ML estimates for known or invented materials (not calculations)

* amorphous Sb24Ga10Se66: ML-HSE06 (remark: a learned potential made the glass) predicted energy gap excluding band tails 1.62 eV
* amorphous Si68Y14La11Sc7 oxide: ML-r²SCAN (remark: a learned potential made the glass) predicted band gap including tail states 4.55 eV
* glassy Ga0.72Sr0.28O1.04N0.213: ML-r²SCAN (remark: a learned potential made the glass) predicted band gap including tail states 2.69 eV
* glassy (SiO2)0.837(La2O3)0.163: ML-r²SCAN (remark: a learned potential made the glass) predicted band gap including tail states 4.53 eV
* glassy Si8Sb16S76: ML-r²SCAN+D3 (remark: a learned potential made the glass) predicted energy gap excluding band tails 1.80 eV
* glassy Si0.92Ti0.08O1.286N0.476: ML-r²SCAN (remark: a learned potential made the glass) predicted band gap including tail states 2.17 eV
* a-Al0.55Si0.29La0.16O1.645: ML-r²SCAN (remark: a learned potential made the glass) predicted band gap including tail states 4.27 eV
* glassy Ge14Si13S73: ML-r²SCAN+D3 (remark: a learned potential made the glass) predicted energy gap excluding band tails 2.56 eV
* amorphous Sb35Ga15S50: ML-r²SCAN+D3 (remark: a learned potential made the glass) predicted energy gap excluding band tails 1.49 eV
* glassy Ge30Te8Se13S49: ML-HSE06 (remark: a learned potential made the glass) predicted energy gap excluding band tails 2.53 eV
* glassy Ge20Si11Se69: ML-HSE06 (remark: a learned potential made the glass) predicted energy gap excluding band tails 2.44 eV
* glassy Si0.83Ti0.17O1.714N0.19: ML-r²SCAN (remark: a learned potential made the glass) predicted band gap including tail states 2.54 eV